Surrogate-model predictions

- 4H-SiC (No. 186), chlorine-platinum pair (Cl_C–Pt_Si): ML-predicted HSE06 Eb for neutral defects (positive if bound) 4.51 eV
- HfZrO₄ (No. 7), iron-tungsten pair (Fe_Hf–W_Hf), ordered alloy structure: ML-predicted HSE06 Eb for (Fe_Hf-W_Hf)′′′′ formed from Fe_Hf′′ + W_Hf′′ (positive if bound) -0.29 eV
- cubic In₂O₃, hafnium-tin pair (Hf_In–Sn_In): ML-estimated HSE06 Eb for (Hf_In-Sn_In)•• formed from Hf_In• + Sn_In• (positive if bound) -0.34 eV
- monoclinic ZrO2 (P21/c), Ge on Zr's site next to W on Zr's site: estimated HSE06 Eb for (Ge_Zr-W_Zr)• formed from Ge_Zr× + W_Zr• (positive if bound) 0.25 eV
- wurtzite GaN (P63mc), interstitial Be next to interstitial K: ML-predicted HSE06 Eb for EF at midgap (positive if bound) -0.72 eV
- monoclinic HfO₂, barium-carbon pair (Ba_Hf–Cᵢ): surrogate HSE06 Eb for neutral defects (positive if bound) 4.68 eV
- diamond-cubic Ge (Fd-3m), Sb on Ge's site next to interstitial Cu: surrogate HSE06 Eb for (Sb_Ge-Cuᵢ)× formed from Sb_Ge• + Cuᵢ• + 2 e⁻ (positive if bound) -0.11 eV
- tetragonal SrTiO₃, gallium-magnesium pair (Ga_Ti–Mg_Sr): ML-estimated HSE06 Eb for (Ga_Ti-Mg_Sr)• formed from Ga_Ti• + Mg_Sr× (positive if bound) 0.15 eV
- rutile SnO₂, arsenic-chlorine pair (As_O–Cl_O): surrogate HSE06 Eb for (As_O-Cl_O)× formed from As_O′ + Cl_O• (positive if bound) 0.75 eV
- quartz (SiO₂) (No. 154), sulfur-beryllium pair (S_O–Beᵢ): ML-predicted HSE06 Eb for EF at the CBM (positive if bound) 0.35 eV
- zinc-blende GaP (F-43m), W on Ga's site next to a vacancy of P: ML-HSE06 Eb for (W_Ga-V_P)× formed from W_Ga• + V_P′ (positive if bound) 1.68 eV
- wurtzite AlN (P63mc), Ti on Al's site next to interstitial Mn: ML-predicted HSE06 Eb for (Ti_Al-Mnᵢ)× formed from Ti_Al× + Mnᵢ× (positive if bound) 0.89 eV